Surrogate-model predictions for real and hypothetical materials (not calculations).

compound	space group	functional	E_CB2 − E_CB1 [eV]
SrMg2GePbSe7	P-1	ML-r2SCAN+rVV10	0.62
CsLuCl3	P21/c	ML-r2SCAN+rVV10	0.09
LiVO2(OH)2	C2/c	ML-r2SCAN+rVV10	0.02
La2Hf2O7 (LHO)	Fd-3m	ML-r²SCAN	0.05
K4HgAs2	R-3m	ML-r2SCAN+rVV10	1.71
Cs6Li9La2AlO12	Ibam	ML-r²SCAN	0.13
C6H6CdN10O2Se	P-1	ML-r2SCAN+rVV10	0.04
Ag2ZnCl4	I-42m	ML-r2SCAN+rVV10	2.87
CaP2O6 (calcium metaphosphate)	P-31m	ML-r²SCAN	1.02
Rb2CdHgBr3Cl3	Pcca	ML-r2SCAN+rVV10	0.55
C12H18Br3NO2Si2Ti	P-1	ML-r2SCAN+rVV10	0.03
InTa3O9	C2/m	ML-r²SCAN	0.42